# A fitted model's guesses (not calculations)

## BaSnO3/SrHfO3 (substrate: Sr0.5Pb0.5Hf0.25Ti0.75O3(001))
an ML model of a dielectric-dependent hybrid + SOC results
remark: this method failed a lab check
ΔEv (first layer relative to the second layer): -0.25 eV

## PbZr0.25Sn0.75O3/BaSnO3 on Ba0.5Pb0.5Hf0.75Ge0.25O3(001)
an ML model of a dielectric-dependent hybrid + SOC results
remark: this method failed a lab check
ΔEv (first layer relative to the second layer): 1.07 eV